Task: estimate the ML-r2SCAN result for Ba4Cu(TeO4)2(OH)6 in P-1.
Answer: Young's modulus 53 GPa

Task: estimate the ML-r2SCAN result for Y2(SO3)3 in P-1.
Answer: Young's modulus 57 GPa

Q: What does ML-r2SCAN+rVV10 give for RbAgH2Br4 in I222?
A: The Young's modulus is 14.0 GPa.

Q: What does ML-r2SCAN give for Y16AuSi11 in P-4?
A: The Young's modulus is 107 GPa.

Q: What does ML-r2SCAN+rVV10 give for AlMo2(BO3)3 in P321?
A: The Young's modulus is 259 GPa.

Q: What does ML-r2SCAN+rVV10 give for EuGeSnS4 in Ama2?
A: The Young's modulus is 54 GPa.

Task: estimate the ML-r2SCAN result for La2Zn5In in Amm2.
Answer: Young's modulus 79 GPa

Task: estimate the ML-r2SCAN result for Mg3AlB8 in P6/mmm.
Answer: Young's modulus 316 GPa

Q: What does ML-r2SCAN give for Hf2FeRu5B2 in P4/mbm?
A: The Young's modulus is 355 GPa.

Task: estimate the ML-r2SCAN+rVV10 result for Si10H14MnN4O8 in P-1.
Answer: Young's modulus 33.3 GPa

Q: What does ML-r2SCAN+rVV10 give for InSi2Ge in Pmmn?
A: The Young's modulus is 100 GPa.

Task: estimate the ML-r2SCAN+rVV10 result for ZnC4N2Se4O8F12 in P21/c.
Answer: Young's modulus 26.8 GPa

Q: What does ML-r2SCAN give for Pt3Ga5Ge in C2/c?
A: The Young's modulus is 69 GPa.

Q: What does ML-r2SCAN give for Th4C3 in Pm-3m?
A: The Young's modulus is 152 GPa.

Q: What does ML-r2SCAN give for Fe2Be2C3 in C2/m?
A: The Young's modulus is 274 GPa.

Task: estimate the ML-r2SCAN result for Mg2CoB in P63/mmc.
Answer: Young's modulus 119 GPa

Task: estimate the ML-r2SCAN+rVV10 result for NiTeS in P3m1.
Answer: Young's modulus 71 GPa

Task: estimate the ML-r2SCAN result for Ru2SiGe in R-3m.
Answer: Young's modulus 242 GPa

Task: estimate the ML-r2SCAN+U result for Pb8TiSi15O40 in P-1.
Answer: Young's modulus 91 GPa

Task: estimate the ML-r2SCAN result for SrNi2BIrF2 in I4mm.
Answer: Young's modulus 123 GPa

Task: estimate the ML-r2SCAN+rVV10 result for La8P3Se5 in R-3m.
Answer: Young's modulus 107 GPa

Q: What does ML-r2SCAN give for Ba2RuTa2Ge4 in I4/mmm?
A: The Young's modulus is 99 GPa.

Q: What does ML-r2SCAN give for TaTi2Al6Co6Rh3 in R3?
A: The Young's modulus is 269 GPa.

Task: estimate the ML-r2SCAN+U result for Ca3NbV8Se4O32 in P4/mmm.
Answer: Young's modulus 94 GPa

Task: estimate the ML-r2SCAN result for Rb3Mn2BMoP14 in C2/m.
Answer: Young's modulus 67 GPa

Task: estimate the ML-r2SCAN+rVV10 result for Ba2CuP2 in C2/m.
Answer: Young's modulus 82 GPa

Task: estimate the ML-r2SCAN result for SrCu2BS4 in I-42m.
Answer: Young's modulus 92 GPa

Q: What does ML-r2SCAN give for BaPtHf2 in Cmcm?
A: The Young's modulus is 69 GPa.

Q: What does ML-r2SCAN give for Al15Si2GePt12 in P3m1?
A: The Young's modulus is 149 GPa.

Q: What does ML-r2SCAN give for Mg2In5Mo11Rh2 in I4/m?
A: The Young's modulus is 177 GPa.

Q: What does ML-r2SCAN+rVV10 give for K2AuSb in F-43m?
A: The Young's modulus is 26.8 GPa.

Q: What does ML-r2SCAN give for Ca4Sb2PPd7Rh2 in P21?
A: The Young's modulus is 83 GPa.